| formula | space group | case | method | remark | result |
|---|---|---|---|---|---|
| Sr2Ga3Sn3 | Immm | - | ML-DFT-r2SCAN | - | plasma frequency ωp 5.0 eV |
| CaCuAs | P6_3/mmc | Sn-for-As substitution (Sn_As) | ML-r2SCAN with HSE06 band edges | further charges may be stable | trap level Et − Ev (0/-) 0.0 eV |
| LaMn2InSi2O10 (101) surface | C2 | - | ML-DFT-r2SCAN | - | IP 5.9 eV |
| amorphous Sb23Si13Se34Te30 | - | - | an ML model of a learned potential | - | mass density 4.7 g/cm³ |
| ZnGa2GeP4 | I-4 | - | ML-DFT-r2SCAN | - | modulus of rigidity (G) 57 GPa |
| Mg2Pt2Zn3 | Cm | - | ML-DFT-r2SCAN | - | incompressibility 107 GPa |
| Hf7Nb2N9 | Fm-3m | neutral Nb vacancy, Nb-rich | ML-DFT-r2SCAN | - | E_f 0.5 eV |
| Y3SnSe2 | P-6m2 | - | ML-r2SCAN+rVV10 | - | E_form -1.6 eV per atom |
| Ba0.5Pb0.5Zr0.25Ti0.75O3/Sr0.5Ca0.5SnO3 heterojunction, (001) orientation, at the in-plane lattice constant of SrTiO3 | - | - | an ML model of a dielectric-dependent hybrid + SOC | this method failed a lab check | conduction band offset of Sr0.5Ca0.5SnO3 with respect to Ba0.5Pb0.5Zr0.25Ti0.75O3 0.8 eV |
| Ba4LiZr2Cd2N7 (110) surface | I4/mmm | - | ML-DFT-r2SCAN | - | surface energy σ 0.8 J/m^2 |
| Gd3ONS2 | I-4 | - | ML-DFT-r2SCAN | - | estimated band gap Eg 2.4 eV |
| Zn2CaTeO6 | Fm-3m | - | ML-PBEsol+U | - | electronic dielectric constant 4.4 |